Estimated by a model fitted to DFT

compound	theory	remark	result
tetragonal FePt(101) on a tetragonal Na2HgO2(110) substrate	surrogate r2SCAN+rVV10	this method failed a lab check: work of separation	ideal work of separation (W_sep) 1.5 J/m^2
monoclinic Ni5Ge3(100) on an orthorhombic Pd2B(110) substrate	surrogate r2SCAN+rVV10	-	ideal work of separation (W_sep) 3.2 J/m^2
TiSi2(111) [Fddd] on a cubic CaO(100) substrate	surrogate r2SCAN+rVV10	this method failed a lab check: work of separation	ideal work of separation (W_sep) 0.8 J/m^2
Pnnm RuSb2(010) on Pbcn AlTaO4(010)	surrogate r2SCAN+rVV10	-	ideal work of separation (W_sep) 0.4 J/m^2
I4/mcm Ni2B(110) on P63/mcm Zr5Al3C(0001)	surrogate r2SCAN+rVV10	-	ideal work of separation (W_sep) 4.3 J/m^2
K(110) on OsO2(101) (rutile structure)	surrogate r2SCAN+rVV10	this method has passed no lab check, and failed one on pairs that react	separation work 1.2 J/m^2
tetragonal Ta2B(101) on a tetragonal Mn3Ga(001) substrate	surrogate r2SCAN+rVV10	-	ideal work of separation (W_sep) 3.9 J/m^2
C2/m Nb2Se(001) on R-3c Ni3C(10-14)	surrogate r2SCAN+rVV10	-	ideal work of separation (W_sep) 2.5 J/m^2
cubic Pd3Sn(100) on a hexagonal LiO(10-12) substrate	surrogate r2SCAN+rVV10	this method failed a lab check: work of separation	ideal work of separation (W_sep) 1.5 J/m^2
hexagonal Ti(0001) on a cubic Rb2Se(110) substrate	surrogate r2SCAN+rVV10	this method failed a lab check: work of separation	ideal work of separation (W_sep) 1 J/m^2
Pm-3m LaB6(111) on Im-3m Fe(111)	surrogate r2SCAN+rVV10	-	ideal work of separation (W_sep) 2.6 J/m^2
Pm-3m CoGa(110) on F-43m NbFeSb(110)	surrogate r2SCAN+rVV10	this method failed a lab check: work of separation	ideal work of separation (W_sep) 3.8 J/m^2
cubic YPt2(110) on a cubic TiW(100) [bcc (100)] substrate	surrogate r2SCAN+rVV10	-	ideal work of separation (W_sep) 4.3 J/m^2
hexagonal InN(10-10) on a cubic TlCl(110) substrate	surrogate r2SCAN+rVV10	-	ideal work of separation (W_sep) 0.8 J/m^2
tetragonal CoSn2(101) on a cubic CdSe(110) substrate	surrogate r2SCAN+rVV10	this method failed a lab check: work of separation	ideal work of separation (W_sep) 0.6 J/m^2
cubic NaBr(100) on an orthorhombic ScAlN2(110) [wurtzite (10-10)] substrate	surrogate r2SCAN+rVV10	-	ideal work of separation (W_sep) 0.6 J/m^2
hexagonal Y5Ge3(10-10) on a cubic YSb(100) substrate	surrogate r2SCAN+rVV10	-	ideal work of separation (W_sep) 1.5 J/m^2
Ag(111) deposited on LiF(110)	surrogate r2SCAN+rVV10	this method failed a lab check: a work of adhesion's change between two substrates	separation work 0.5 J/m^2
orthorhombic BaH2(001) on a tetragonal Ba2ZnN2(101) substrate	surrogate r2SCAN+rVV10	-	ideal work of separation (W_sep) 1.2 J/m^2
cubic BaSnO3(110) on an orthorhombic Na2S5(110) substrate	surrogate r2SCAN+rVV10	-	ideal work of separation (W_sep) 0.8 J/m^2
cubic TiW(110) [bcc (110)] on a cubic PrHg(110) substrate	surrogate r2SCAN+rVV10	-	ideal work of separation (W_sep) 2.6 J/m^2
hexagonal MoP(10-10) on a rhombohedral Ba3Nb2O8(0001) substrate	surrogate r2SCAN+rVV10	this method failed a lab check: work of separation	ideal work of separation (W_sep) 0.4 J/m^2
cubic PrH2(111) on a trigonal CaZn2P2(10-11) substrate	surrogate r2SCAN+rVV10	this method failed a lab check: work of separation	ideal work of separation (W_sep) 0.9 J/m^2
cubic TiC(100) on a cubic YZn(100) substrate	surrogate r2SCAN+rVV10	-	ideal work of separation (W_sep) 2.8 J/m^2